A fitted model's guesses for possibly hypothetical materials (not calculations):

Task: estimate the ML-r2SCAN+rVV10 with HSE06 band edges result for tetragonal LaCuOSe(101)/tetragonal Cu₂ZnSnSe₄(001).
Answer: valence offset (film less substrate) -0.1 eV

Q: What does ML-r2SCAN+rVV10 with HSE06 band edges give for orthorhombic CaBr₂(110)/cubic InP(111)B, fit 2?
A: The valence offset (film less substrate) is -2.2 eV.

Task: estimate the ML-r2SCAN+rVV10 with HSE06 band edges result for I-42m Cu2CdGeTe4(001) on Fm-3m NaH(100).
Answer: valence offset (film less substrate) 1.5 eV

Task: estimate the ML-r2SCAN+rVV10 with HSE06 band edges result for cubic Na₂Se(110)/rhombohedral Sb₂TeSe₂(0001), fit 2.
Answer: valence offset (film less substrate) -0.5 eV

Q: What does ML-r2SCAN+rVV10 with HSE06 band edges give for hexagonal ZnO(0001)A/trigonal SrMg₂N₂(0001)?
A: The valence offset (film less substrate) is -1.3 eV.

Task: estimate the ML-r2SCAN+rVV10 with HSE06 band edges result for perovskite YCrO₃(110)/NbAlO₄(110) [I4₁/amd].
Answer: valence offset (film less substrate) 1.2 eV

Task: estimate the ML-r2SCAN+rVV10 with HSE06 band edges result for cubic Cs₂TeBr₆(111)/TiO₂(101) [P4₂/mnm].
Answer: valence offset (film less substrate) 0.5 eV

Q: What does ML-r2SCAN+rVV10 with HSE06 band edges give for cubic PbTe(110)/rhombohedral MoS₂(0001)?
A: The valence offset (film less substrate) is 0.7 eV.

Q: What does ML-r2SCAN+rVV10 with HSE06 band edges give for antifluorite Na₂O(111)/tetragonal AlGaAs₂(100) [zincblende (110)]?
A: The valence offset (film less substrate) is 0.2 eV.

Q: What does ML-r2SCAN+rVV10 with HSE06 band edges give for rhombohedral LiCoO₂(10-14)/tetragonal BaS₃(001)?
A: The valence offset (film less substrate) is -0.1 eV.

Task: estimate the ML-r2SCAN+rVV10 with HSE06 band edges result for mullite-type Bi₂Al₄O₉(010)/α-Cr₂O₃(10-11), fit 2.
Answer: valence offset (film less substrate) -0.4 eV

Task: estimate the ML-r2SCAN+rVV10 with HSE06 band edges result for hexagonal AlN(10-10)/cubic LaAlO₃(110).
Answer: valence offset (film less substrate) 1.5 eV

Task: estimate the ML-r2SCAN+rVV10 with HSE06 band edges result for F-43m ZrCoBi(110) on R-3m Ge4As2Te7(0001).
Answer: valence offset (film less substrate) -0.5 eV

Q: What does ML-r2SCAN+rVV10 with HSE06 band edges give for cubic TiCoSb(110)/cubic Rb₂PbCl₆(100)?
A: The valence offset (film less substrate) is 1.7 eV.

Q: What does ML-r2SCAN+rVV10 with HSE06 band edges give for I4/mmm Tb2O2Te(103) on R-3m SrCN2(01-12) (remark: 4f levels left out)?
A: The valence offset (film less substrate) is 1.8 eV.

Task: estimate the ML-r2SCAN+rVV10 with HSE06 band edges result for orthorhombic LaFeO₃(100)/rhombohedral Sr₃P₂O₈(0001).
Answer: valence offset (film less substrate) 0.5 eV